formula	symmetry	system	functional	remark	result
K2Li2GeSe4	P-1	(1-11) surface, from the bulk band edges	ML-r2SCAN	-	ionization energy 4.81 eV
Ca3Ga2Co2CuO10	Amm2	for T = 300 K	ML-r2SCAN	-	isotopically pure lattice thermal conductivity 5.3 W/m·K
CuSc3O6	P-1	-	ML-r2SCAN	without LO-TO splitting	maximum zone-center phonon frequency (no LO-TO splitting) 675 cm-1
glassy Si15.5Al14Sr9.3O61.2	-	-	ML-HSE06	a learned potential made the glass	estimated band gap including tail states 5.40 eV